Values estimated by a neural network for possibly hypothetical materials (not simulated directly):

[ML-r2SCAN with HSE06 band edges] chalcopyrite MgGeAs₂, O_As (remark: further charges may be stable): transition level above valence band (+1/0) = 0.3 eV
[ML-HSE06] GaPa₃N₆ (Cmc2₁), Nᵢ (remark: further charges may be stable): transition level above valence band (+1/0) = 1.1 eV
[ML-HSE06] AgSnO(AsO₄) (C2/c), Hᵢ (remark: further charges may be stable): transition level above valence band (+1/0) = 2.3 eV
[ML-HSE06] Ag₃PS₄ (silver thiophosphate) (No. 31), thulium on the silver site (remark: further charges may be stable; 4f levels left out): transition level above valence band (+1/0) = 1.5 eV
[ML-r2SCAN with HSE06 band edges] Cs₂PdF₆ (Fm-3m), Csᵢ (remark: further charges may be stable): transition level above valence band (+1/0) = 3.3 eV
[ML-HSE06] ScVO₄ (I4₁/amd), Mo_V (remark: further charges may be stable): transition level above valence band (+1/0) = 3.7 eV
[ML-DD-RSH-CAM] AlBO₃ (Cmcm), Bᵢ (remark: further charges may be stable): transition level above valence band (+1/0) = 6.1 eV
[ML-HSE06] La₂SnS₅ (Pbam), Hᵢ (remark: further charges may be stable): transition level above valence band (+1/0) = 0.5 eV
[ML-r2SCAN with HSE06 band edges] LaB₂O₄Br (P-1), V_O (remark: further charges may be stable): transition level above valence band (+1/0) = 2.8 eV
[ML-r2SCAN with HSE06 band edges] β-Ca₃Al₂N₄, Ni_Al (remark: further charges may be stable): transition level above valence band (+1/0) = 0.8 eV
[ML-r2SCAN with HSE06 band edges] BaSi(PO₄)₂ (C2/m), Bi_Si (remark: further charges may be stable): transition level above valence band (+1/0) = 2.8 eV
[ML-HSE06] LiNb3O8 (Cmcm), V on Li's site (remark: further charges may be stable): transition level above valence band (+1/0) = 4.0 eV
[ML-r2SCAN with HSE06 band edges] LaGaO₃ (R-3c), Cl_O (remark: further charges may be stable): transition level above valence band (+1/0) = 5.4 eV
[ML-DD-RSH-CAM] Sr₃Si₂As₄ (C2/c), Ge_As (remark: further charges may be stable): transition level above valence band (+1/0) = 0.2 eV
[ML-DD-RSH-CAM] ordered Sn₀.₅Ge₀.₅O₂ (I4₁md), Hᵢ (remark: further charges may be stable): transition level above valence band (+1/0) = 4.3 eV
[ML-HSE06] PrNiBi (F-43m), Ni vacancy (remark: further charges may be stable; 4f levels left out): transition level above valence band (+1/0) = 0.1 eV